{"formula": "Ra3FeSbO7", "sg": "I4mm", "xc": "ML-r²SCAN+U and HSE06", "maximum d33 over all directions [pC/N]": 11.2}
{"formula": "FrCuCl3", "sg": "P21", "xc": "ML-r²SCAN+rVV10 and HSE06", "maximum d33 over all directions [pC/N]": 3.5}
{"formula": "MnAl5Te8", "sg": "C2", "xc": "ML-r²SCAN+rVV10 and r²SCAN", "maximum d33 over all directions [pC/N]": 2.6}
{"formula": "Sr3ZnZr4O12", "sg": "Pm", "xc": "ML-r2SCAN meta-GGA", "maximum d33 over all directions [pC/N]": 3.4}
{"formula": "Bi7RhSi8O28", "sg": "P321", "xc": "ML-r2SCAN meta-GGA", "maximum d33 over all directions [pC/N]": 4.1}
{"formula": "CrPtAsO6", "sg": "P42nm", "xc": "ML-r²SCAN+U and HSE06", "maximum d33 over all directions [pC/N]": 0.5}
{"formula": "Al5P3S3", "sg": "Pmm2", "xc": "ML-r2SCAN meta-GGA", "maximum d33 over all directions [pC/N]": 2.8}
{"formula": "GdCr3(YO3)4", "sg": "P-4", "xc": "ML-r²SCAN+U and HSE06", "maximum d33 over all directions [pC/N]": 1.2}
{"formula": "ZnCrFe4O8", "sg": "F-43m", "xc": "ML-r²SCAN+U and HSE06", "maximum d33 over all directions [pC/N]": 0.5}
{"formula": "LiNbB2O6", "sg": "Cc", "xc": "ML-r2SCAN meta-GGA", "maximum d33 over all directions [pC/N]": 19.0}
{"formula": "Al2GeO4", "sg": "P63", "xc": "ML-r2SCAN meta-GGA", "maximum d33 over all directions [pC/N]": 12.7}
{"formula": "BaPd2(PO4)2", "sg": "P1", "xc": "ML-r²SCAN+U and HSE06", "maximum d33 over all directions [pC/N]": 8.4}
{"formula": "Ag2CdGeTe2S2", "sg": "C2", "xc": "ML-r²SCAN+rVV10 and r²SCAN", "maximum d33 over all directions [pC/N]": 6.9}
{"formula": "Pb15TiSe17", "sg": "Pmm2", "xc": "ML-r²SCAN+rVV10 and r²SCAN", "maximum d33 over all directions [pC/N]": 12.0}
{"formula": "Ca4OCl6", "sg": "P63mc", "xc": "ML-r²SCAN+rVV10 and r²SCAN", "maximum d33 over all directions [pC/N]": 2.9}
{"formula": "Na2Ca3Ta2O9", "sg": "R32", "xc": "ML-r2SCAN meta-GGA", "maximum d33 over all directions [pC/N]": 2.9}